(10$\bar{1}$1)-oriented hexagonal ordered YTa$_{0.5}$Nb$_{3.5}$Ti$_{7}$C$_{8}$ surface (P6/mmm, No. 191) by ML-RPBE → adsorption energy of H by RPBE -1.0 eV
(0 1 0)-oriented monoclinic Zr$_{2}$ThN$_{2}$ surface (C2/m, No. 12) by an ML model of the study of adsorption in HSE06 (starting from r2SCAN's structures) → adsorption energy of H by HSE06 -1.0 eV
(1 1 0)-oriented orthorhombic Cu$_{3}$Te$_{2}$ surface (Cmcm, No. 63) by ML-DFT (r2SCAN) → adsorption energy of H by r2SCAN 0.3 eV
HfZr9In2 (P4/mmm), (210) surface by ML-DFT (r2SCAN) → adsorption energy of N by r2SCAN -3.5 eV